Estimates, from a fitted model

Columns: ML-estimated band gap [electronvolts]; ML-estimated thermal conductivity [W/(m K)]; ML-estimated formation enthalpy [eV/at.]
SrSeF 1.96 1.80 -2.88
Mg3Sb0.76Bi1.24 0.17 1.26 -0.40
V$_{0.06}$As$_{0.94}$Se 1.35 0.98 -0.17
GaAs$_{0.15}$N$_{0.85}$ 2.21 24.7 -0.58
V2SnS7 0.88 1.86 -0.71
TeGa$_2$Se$_4$ 1.84 1.13 -0.53
La2Cl3O 3.08 2.61 -3.10
HgH3C4N2Cl2 3.11 1.56 -0.04
Cs$_2$MgI$_4$ 4.77 0.433 -1.61
Al0.91In0.09P0.56Sb0.44 1.62 7.8 -0.47
Gd$_3$InS$_6$ 1.92 1.16 -1.92
Ba$_2$Ni(SbO$_4$)$_2$ 3.00 2.21 -2.19
As0.059Ga0.91In0.09Sb0.941 0.62 7.8 -0.21
KSnAsS$_{3.69}$O$_{0.31}$ 2.20 0.81 -0.71
Ir$_{0.13}$Cr$_{0.87}$O$_2$ 0.53 9.5 -1.92
Co$_2$CdSnS$_4$ 0.89 1.86 -0.52